All values below are estimates from a machine-learned model of what the named method would give, not calculations or measurements. Some random noise has been added.

With surrogate HSE06 hybrid DFT, the binding energy (positive if they attract) (between neutral defects) for interstitial Ni next to interstitial W in monoclinic HfO2 (P21/c) is 0.2 eV.
Surrogate HSE06 hybrid DFT puts the binding energy (positive if they attract) (between neutral defects) for a Si–vacancy defect pair (Si_O–Va_Y) in cubic Y₂O₃ at about 7.0 eV.
Property: binding energy (positive = bound) for neutral defects; system: zirconium incorporated on the gallium sublattice adjacent to scandium in an interstitial position in GaN (gallium(III) nitride); surrogate HSE06 hybrid DFT value: about 0.1 eV.
For the binding energy (positive if they attract) (between neutral defects) for a defect pair of a Nb interstitial and a substitutional Se impurity at the O site in bixbyite indium oxide, the surrogate HSE06 hybrid DFT value is about -0.07 eV.
The surrogate HSE06 hybrid DFT result for the binding energy (positive if they attract) (between neutral defects) of the Fe interstitial paired with a Mn dopant on an Al site (Feᵢ–Mn_Al) in B3 AlAs is 1.57 eV.
For a system consisting of the Y_B-S_N complex in h-BN (P6₃/mmc, #194), the surrogate HSE06 hybrid DFT binding energy (positive if they attract) (between neutral defects) is 2.79 eV.
